Estimated by a model fitted to DFT

When Al on Ga's site next to interstitial Cu in wurtzite GaN in P63mc is calculated with surrogate HSE06, the binding energy of the complex (neutral pair from neutral constituents, isolated defects minus complex) is 0.09 eV.

We ran surrogate HSE06 on the nitrogen-sulfur pair (N$_{O}$–S$_{O}$) in HZO in Pc, #7 (long-range-ordered alloy) and found that its binding energy of the complex (N$_{O}^{-1}$ + S$_{O}^{0}$ ⇌ (N$_{O}$-S$_{O}$)$^{-1}$, isolated defects minus complex) is 0.11 eV.

We ran ML-estimated HSE06 on the chlorine-titanium pair (Cl$_{S}$–Ti$_{Zn}$) in zinc-blende ZnS (remark: shallow levels aren't counted) and found that its (+1/0) charge transition level above the VBM is 2.8 eV.

We ran estimated HSE06 on Al on Ga's site next to Ga on In's site in InGaZnO4 in P2/m (an ordered alloy) and found that its binding energy of the complex (neutral pair from neutral constituents, isolated defects minus complex) is -0.01 eV.

When the phosphorus-oxygen pair (P$_{Al}$–O$_{i}$) in zinc-blende aluminum arsenide is calculated with ML-HSE06, the binding energy of the complex (neutral pair from neutral constituents, isolated defects minus complex) is 0.53 eV.

We ran estimated HSE06 on Ru$_{i}$ diffusion in gallium antimonide in F-43m, #216 (zinc-blende, q = +2) and found that its migration barrier is 1.23 eV.

We ran estimated HSE06 on the copper-vacancy pair (Cu$_{Zn}$–V$_{Zn}$) in cubic zinc selenide and found that its binding energy of the complex (Cu$_{Zn}^{-1}$ + V$_{Zn}^{-2}$ ⇌ (Cu$_{Zn}$-V$_{Zn}$)$^{-3}$, isolated defects minus complex) is -0.69 eV.

When the beryllium-phosphorus pair (Be$_{Sc}$–P$_{O}$) in cubic scandia in Ia-3, #206 is calculated with surrogate HSE06, the binding energy of the complex (neutral pair from neutral constituents, isolated defects minus complex) is 3.55 eV.

When Sb$_{i}$ diffusion in YAG in Ia-3d, #230 (garnet, q = +3) is calculated with ML-r²SCAN, the migration barrier is 1.46 eV.

We ran estimated HSE06 on the iodine-titanium pair (I$_{Si}$–Ti$_{Si}$) in 4H-silicon carbide (remark: shallow levels aren't counted) and found that its (+2/+1) charge transition level above the VBM is 1.26 eV.

We ran estimated HSE06 on the vacancy-cobalt pair (V$_{O}$–Co$_{i}$) in m-hafnia (remark: shallow levels aren't counted) and found that its (+4/+3) charge transition level above the VBM is 2 eV.

We ran ML-HSE06 on the zinc-sodium pair (Zn$_{Si}$–Na$_{i}$) in beta-silicon nitride and found that its binding energy of the complex (Fermi energy at the conduction band edge, isolated defects minus complex) is -0.19 eV.